## PbZrO3/Ba0.5Sr0.5ZrO3 heterojunction, coherently strained to (001)-oriented SrZr0.25Sn0.75O3
an ML model of a dielectric-dependent hybrid with spin–orbit coupling results
remark: this method failed a lab check
valence band offset (PbZrO3 relative to Ba0.5Sr0.5ZrO3): 1.25 eV

## KNbO3/BiAlO3 heterojunction, coherently strained to (001)-oriented SrTiO3
an ML model of a dielectric-dependent hybrid with spin–orbit coupling results
remark: this method failed a lab check
valence band offset (KNbO3 relative to BiAlO3): -0.57 eV

## β-AlGaO3/β-Al0.5In0.25Ga1.25O3 heterojunction, coherently strained to (001)-oriented β-Al1.5Ga0.5O3
an ML model of a dielectric-dependent hybrid with spin–orbit coupling results
remark: this method failed a lab check
valence band offset (β-AlGaO3 relative to β-Al0.5In0.25Ga1.25O3): -0.26 eV

## PbSnO3/Ba0.5Sr0.5Zr0.75Sn0.25O3 heterojunction, coherently strained to (001)-oriented Sr0.5Pb0.5HfO3
an ML model of a dielectric-dependent hybrid with spin–orbit coupling results
remark: this method failed a lab check
valence band offset (PbSnO3 relative to Ba0.5Sr0.5Zr0.75Sn0.25O3): 0.99 eV

## β-(Al0.125Ga0.875)2O3/β-Al0.75In0.5Ga0.75O3 heterojunction, coherently strained to (001)-oriented β-AlGaO3
an ML model of a dielectric-dependent hybrid with spin–orbit coupling results
remark: this method failed a lab check
valence band offset (β-Al0.25Ga1.75O3 relative to β-Al0.75In0.5Ga0.75O3): -0.21 eV

## La0.5Bi0.5Sc0.5In0.5O3/LaSc0.5Lu0.5O3 heterojunction, coherently strained to (001)-oriented AgTaO3
an ML model of a dielectric-dependent hybrid with spin–orbit coupling results
remark: this method failed a lab check
valence band offset (La0.5Bi0.5Sc0.5In0.5O3 relative to LaSc0.5Lu0.5O3): 0.40 eV

## β-(Al0.375Ga0.625)2O3/β-(Al0.125Sc0.875)2O3 heterojunction, coherently strained to (−201)-oriented β-Al2O3
an ML model of a dielectric-dependent hybrid with spin–orbit coupling results
remark: this method failed a lab check
valence band offset (β-Al0.75Ga1.25O3 relative to β-Al0.25Sc1.75O3): -0.22 eV

## β-Al1.25Ga0.75O3/β-Al1.5Ga0.5O3 on β-Ga2O3(010)
an ML model of a dielectric-dependent hybrid with spin–orbit coupling results
remark: this method failed a lab check
valence band offset (β-Al1.25Ga0.75O3 relative to β-Al1.5Ga0.5O3): 0.07 eV